Machine-learning estimates, not calculations

hexagonal TiB2(0001)/cubic Ir(111) junction | estimated r2SCAN+rVV10 | work of separation W_sep: 6.64 J m-2
hexagonal NiSb(10-10)/hexagonal WC(10-10) junction | estimated r2SCAN+rVV10 | work of separation W_sep: 1.42 J m-2
I4/mcm Zr2Ni(101) on Fm-3m ScS(100) | estimated r2SCAN+rVV10 | work of separation W_sep: 1.72 J m-2
C2/m CuAl(001) on Pm-3m Ti3InN(110) | estimated r2SCAN+rVV10 | work of separation W_sep: 3.79 J m-2